Ti$_6$VGe [#65] / ML-r2SCAN / imaginary dielectric function ε$_2$ (interband only) at 5 eV 7.71
FrAuI$_2$ [#166] / ML-r²SCAN shifted to the HSE06 gap + SOC / index of refraction at 589 nm for light polarized perpendicular to the c-axis 1.68
film of cubic AuZn(110) on cubic RbBr(100) / ML-r²SCAN+rVV10 / interface dipole (ID) 1.32 eV
Y2ZrAu6 [C2/m] / ML-r2SCAN / imaginary dielectric function ε$_2$ (interband only) at 1 eV 29.6